# Predictions of a model fitted to DFT for known or invented materials

Q: What does ML-DD-r2SCANH with spin-orbit coupling give for monoclinic HgSnScTe2S2 (C2/c)?
A: The estimated band gap is 0.67 eV.